Estimated by a model fitted to DFT

Within surrogate r2SCAN+rVV10, Fm-3m TiC(100) on P3221 CaIr2P2(10-10) (remark: this method failed a lab check: work of separation) is found to have a work of separation of 1.71 J/m². Within surrogate r2SCAN+rVV10, the Nb4AlC3(0001)/HoMg(100) interface is found to have a work of separation of 3.02 J/m². Within surrogate r2SCAN+rVV10, the RbLuSe2(11-20)/Cu2S(102) interface is found to have a work of separation of 0.7 J/m². Within surrogate r2SCAN+rVV10, I-42m Cu2ZnGeSe4(001) on P4/nmm SrTiN2(001) is found to have a work of separation of 1.11 J/m².